Neural-network predictions

Compound, Space group, Theory, Transverse sound velocity [km s⁻¹]
MoBi₂FeO₆, R3, ML-r2SCAN+U, 2.1
ScIr₂O₆, P-31m, ML-r2SCAN, 2.9
Ca₂Pt₄Sn₃Al, P-4m2, ML-r2SCAN, 1.3
GePd₂, I4/mmm, ML-r2SCAN, 2.0
RhPd₅, Cmmm, ML-r2SCAN, 2.4
Fe2MgAs, Pmmn, ML-r2SCAN, 2.8
TlBaPSe₄, P2₁/m, ML-r2SCAN+rVV10, 1.3
PdNi3Al2, P-3m1, ML-r2SCAN, 2.9
BaCu₆P₂, P4/mmm, ML-r2SCAN, 2.2
LaNb2Rh2, Pmmm, ML-r2SCAN, 2.2
AgZn₃Al₃, P2, ML-r2SCAN, 2.3
C₆H₄Cl₂CuSe₂S, P2₁/m, ML-r2SCAN+rVV10, 1.5
Cu₃VO₆, Cmc2₁, ML-r2SCAN+U, 2.6
DyNb2, P6/mmm, ML-r2SCAN, 2.0
H4Ir15Au6, I4mm, ML-r2SCAN, 2.1
TaW₂MoB₄, Pmm2, ML-r2SCAN, 3.9
Sr₂AgAl₇, P-4m2, ML-r2SCAN, 3.2
Ca₃PtZn₂In₃, P-62m, ML-r2SCAN, 2.0
ScAl2F6, P-1, ML-r2SCAN, 3.2
BiTaO4, P21/c, ML-r2SCAN, 2.6
Fe₃SnCN₃, P2₁, ML-r2SCAN, 3.1
W₆Mo₂Cr, Fmmm, ML-r2SCAN, 3.0
K₃Y(BH₄)₆, P2₁/c, ML-r2SCAN, 2.2
ErCoSi, Pnma, ML-r2SCAN, 2.8